Se4 Sn1 Sr2 (Ama2) / ML-r2SCAN+rVV10 and r2SCAN / largest effective transverse piezoelectric coefficient of a clamped film 0.74 C/m2
Bi3 Ge3 Ho10 (P3̄m1) / ML-r2SCAN+rVV10 / bulk modulus under hydrostatic loading 69 GPa
Ge1 Pt1 S3 (C2/m) / ML-DFT-HSE06 / predicted direct band gap with SOC 2.28 eV
P-6m2 WC(10-10) on Pm-3m TaIr3(100) / ML-r2SCAN+rVV10 / contact potential difference 0.48 eV